# Learned estimates of DFT results

Calculations on Cs2Mg2RhSb3O12 (P-1) with ML-r2SCAN yield a bulk modulus of 67 GPa.
Calculations on Cd2PAt (I-42d) (at a temperature of 300 K) with ML-r2SCAN yield an isotopically pure lattice thermal conductivity of 0.8 W/(m K).
With ML-r2SCAN+rVV10, we obtain for the (100) surface of BaAg2SiS4 (I-42m) an ionization potential of 5.3 eV.
With ML-r2SCAN, we obtain for MgB2SbAsP2 (P2_13) a predicted band gap of 1.3 eV.
Calculations on Ba5As3H (P63/mcm) with ML-HSE06 yield an electronic permittivity of 8.
With ML-r2SCAN, we obtain for 71SrO–15SnO2–14SiO2 glass (mol%) (remark: a learned potential made the glass) a static dielectric constant of 13.
Calculations on As29Sb19Si13S39 glass with an ML model of a learned potential yield a density of 3.5 g/cm³.
Calculations on SrZn3Au4O6 (strontium zinc gold oxide) (P3m1) with ML-r2SCAN+U yield a formation energy of -1.2 eV/atom.
Calculations on C8H11BCl4N6O2 (P-1) with ML-r2SCAN+rVV10 yield an electron effective mass of 7 m_e.
Calculations on cobalt containing dissolved manganese at 550 kelvin with ML-r2SCAN yield a free energy of segregation to grain boundaries of -0.3 eV.
Calculations on ML MoSSe (Se side down)/thallium (0001) with ML-r2SCAN+rVV10 yield a unrelaxed work of separation of 0.5 J/m².
Calculations on a hexagonal tungsten mononitride (10-10)/cubic boron arsenide (111)B Schottky contact with ML-r2SCAN+rVV10 with HSE06 band edges (remark: this method failed a lab check) yield an electron barrier of 1.4 eV.
With ML-r2SCAN, we obtain for the (113) surface of V4NbFe (P4/mmm) a surface energy of 2.6 J/m2.
Calculations on the interface of In0.5Al0.125Ga0.375As with ZnSe0.6875Te0.3125 (substrate: Zn0.0625Mg0.9375Se(001)) with ML-HSE06 + spin-orbit coupling (remark: this method failed a lab check) yield an electron barrier from the first layer into the second of 0.6 eV.
Calculations on Tl in Al at 550 K with ML-r2SCAN yield a free energy of segregation to grain boundaries of -0.8 eV.
With ML-r2SCAN, we obtain for non-crystalline Ni37Y54Si9 (remark: a learned potential made the glass) a density of 5.5 g/cm³.
With ML-PBEsol + spin-orbit coupling, we obtain for intermetallic RuSn2 (I4/mcm) a resistivity at 300 K of 22 μΩ cm.
Calculations on platinum (001) deposited on silica (100) (rutile structure) with ML-r2SCAN+rVV10 with HSE06 band edges yield an electron barrier of 3.2 eV.
Calculations on Na2SiS3 (C2/m) (at a temperature of 300 K) with ML-r2SCAN+rVV10 yield an isotopically pure lattice thermal conductivity of 1.3 W/(m K).
Calculations on sodium (110) deposited on MoSi-terminated pentamolybdenum trisilicide (110) (W5Si3 type) with ML-r2SCAN+rVV10 (remark: this method failed a lab check) yield a work of separation of 1.4 J/m².
With ML-r2SCAN+rVV10 with HSE06 band edges, we obtain for an interstitial H atom (H_{i}) in MgIn2Se2S2 (P1) (at the defect's most favorable μ limit) (remark: further charges may be stable) a formation energy with Fermi level in mid gap of 1.0 eV.
Calculations on largely disordered CdPt on amorphous HfO2 with ML-r2SCAN (remark: a learned potential made the glass; this method failed a lab check) yield an effective work function of 4.5 eV.
With ML-r2SCAN with HSE06 band edges, we obtain for a P-on-Sn antisite (PSn) in BaSnP2 (barium tin phosphide) (C2/c) (remark: further charges may be stable) a transition level above valence band (0/-1) of 1.3 eV.
With ML-r2SCAN+rVV10 with HSE06 band edges, we obtain for Cmce Bi2TeO6(110) on Pnma YCuS2(001) a valence offset (film less substrate) of -1.9 eV.